ML-r2SCAN+rVV10 gives CaTe2 in I4/mcm a vibrational free energy (200 K) of -15.0 meV/atom. ML-DFT (r2SCAN) gives Mg3SiTcSn9Rh3 in C2 a vibrational free energy (200 K) of 2.3 meV/atom.